Estimates for ideal, clean interfaces

Compound; Functional; Remark; Interface separation energy [J m⁻²]
W(110) [Im-3m]/InGaSb2(100) [P-4m2] [zincblende (110)] interface; ML-estimated r2SCAN+rVV10; this method failed a lab check: work of separation; 2.58